Estimates from a network trained on simulations for materials that may not exist (not calculations).

Within ML-r²SCAN, Bi2TiO5 (Pnma) is found to have a m*_pol (electron) of 2.29 m_0.
Within ML-r²SCAN with HSE06 band edges, substitutional F on the S site (F_{S}) in GeS2 (I-42d) (under the most favorable growth conditions for the defect) (remark: further charges may be stable) is found to have a charge-state -1 formation energy (EF at the VB maximum) of 3.20 eV.
La4Pb3Te (I4/mmm) was studied in ML-r²SCAN+rVV10, where its 66 component of the elastic stiffness tensor in Voigt notation equals 14.5 GPa.
Substitutional N on the O site (N_{O}) in Zr(MnO3)2 (P21/c) was studied in ML-HSE (remark: further charges may be stable), where its Ec − ε(0/-) equals 0.94 eV.
Within ML-r²SCAN and r²SCAN+rVV10, Cd3Hg3Te4Se2 (P6322) is found to have a sub-gap reflectivity R of 0.269.
Within ML-r²SCAN, Sr2Mg5Zr3Ni4GeSb3 (P1) is found to have a R at λ = 633 nm of 45.7 %.
Sr2TbCu2SbS7 (Cm) was studied in ML-r²SCAN shifted to the HSE06 gap, where its direct absorption coefficient at 589 nm equals 3.1 per μm.
Within ML-r²SCAN, BeCN2 (I-42d) is found to have a density of 2.27 g/cm³.
Tl2PtIr4Sn3 (P-4m2) was studied in ML-r²SCAN, where its (ρλ)_max (worst transport axis) equals 41.8 ×10⁻¹⁶ Ω m².
Within ML-r²SCAN, VNi6Co (P4/mmm) is found to have an inverse volume compressibility of 225 GPa.
Within ML-r²SCAN and HSE06, SrVTeO6 (P312) is found to have a refractive index n of 1.90.
ZnMnOS (R3m) (300 K) was studied in ML-r²SCAN, where its Λ_median of heat-carrying phonons equals 78 nm.
Tl2ZnF4 (C2/m) was studied in ML-r²SCAN+U, where its hole DOS effective mass equals 3.19 m_0.
BaPdSe2 (Cmcm) was studied in ML-r²SCAN+SOC, where its spin splitting of the conduction band equals 0.0 meV.
Sc3MnGa4 (P4/mmm) was studied in ML-r²SCAN, where its interband contribution to ε2 at 2 eV equals 21.9.
Within ML-r²SCAN shifted to the HSE06 gap, Na3SF (Pm-3m) is found to have a V-number of 20.4.